Estimated by a model fitted to DFT

With surrogate r²SCAN+rVV10, we obtain for MgSb2O6(001)/BaSnF6(10-10) a W_sep of 0.7 J/m^2.

Calculations on tetragonal YSi2(001)/CoAl2O4(100) with surrogate r²SCAN+rVV10 (remark: this method failed a lab check: work of separation) yield a W_sep of 2 J/m^2.

With surrogate r²SCAN+rVV10, we obtain for P42/mnm Ti2N(110) on R-3c LaCuO3(10-14) a W_sep of 6.2 J/m^2.

Calculations on LiO(0001)/CuAlSe2(110) with surrogate r²SCAN+rVV10 yield a W_sep of 0.6 J/m^2.

Calculations on Cd(0001) on TiAl-ended Ti3AlN(111) (antiperovskite structure) with surrogate r²SCAN+rVV10 (remark: this method has passed no lab check, and failed one on pairs that react) yield a W_sep of 2.2 J/m^2.

Calculations on WP2(010)/TiAl(101) with surrogate r²SCAN+rVV10 yield a W_sep of 2.9 J/m^2.

With surrogate r²SCAN+rVV10, we obtain for Pm(0001)/Ag(110) a W_sep of 2.3 J/m^2.

Calculations on Ni3P(101)/In(101) with surrogate r²SCAN+rVV10 yield a W_sep of 2.3 J/m^2.

Calculations on Ta(110)/CoSi2(111) with surrogate r²SCAN+rVV10 yield a W_sep of 4.4 J/m^2.

With surrogate r²SCAN+rVV10, we obtain for hexagonal ZnS(10-10)/MnO(100) a W_sep of 0.7 J/m^2.

Calculations on NdZn(100)/La2SiO5(100) with surrogate r²SCAN+rVV10 (remark: this method failed a lab check: work of separation) yield a W_sep of 1.3 J/m^2.

With surrogate r²SCAN+rVV10, we obtain for SiS2(110)/Sr3Ti2O7(001) a W_sep of 0.3 J/m^2.

With surrogate r²SCAN+rVV10, we obtain for Mo2C(111)/CaAg(111) a W_sep of 2.3 J/m^2.

Calculations on PtSi(101)/P(010) with surrogate r²SCAN+rVV10 (remark: this method failed a lab check: work of separation) yield a W_sep of 1 J/m^2.

With surrogate r²SCAN+rVV10, we obtain for Pm-3n Nb3Te(110) on P63/mmc Nb2AlC(0001) a W_sep of 4.5 J/m^2.

Calculations on Mo2B(101)/Ga(100) with surrogate r²SCAN+rVV10 yield a W_sep of 3.4 J/m^2.

Calculations on CrB4(001)/Zn2PN3(100) with surrogate r²SCAN+rVV10 (remark: this method failed a lab check: work of separation) yield a W_sep of 2.1 J/m^2.

With surrogate r²SCAN+rVV10, we obtain for FeNi(001)/TaO2(101) a W_sep of 3.3 J/m^2.

Calculations on ScNi2(111)/hexagonal MoS2(0001) with surrogate r²SCAN+rVV10 (remark: this method failed a lab check: work of separation) yield a W_sep of 1.6 J/m^2.

Calculations on a film of Li(110) on VSi-terminated V3Si(001) with surrogate r²SCAN+rVV10 (remark: this method has passed no lab check, and failed one on pairs that react) yield a W_sep of 2.2 J/m^2.

With surrogate r²SCAN+rVV10, we obtain for VIr3(110)/AgAuF4(110) (remark: this method failed a lab check: work of separation) a W_sep of 2.9 J/m^2.

Calculations on Ru4Si3(010)/ScAlN2(010) [wurtzite (10-10)] with surrogate r²SCAN+rVV10 (remark: this method failed a lab check: work of separation) yield a W_sep of 2.3 J/m^2.

With surrogate r²SCAN+rVV10, we obtain for Bi2Ir2O7(100)/NbTe2(10-1) a W_sep of 0.6 J/m^2.

Calculations on BaNbO3(100)/LiAlSi(110) with surrogate r²SCAN+rVV10 (remark: this method failed a lab check: work of separation) yield a W_sep of 1.3 J/m^2.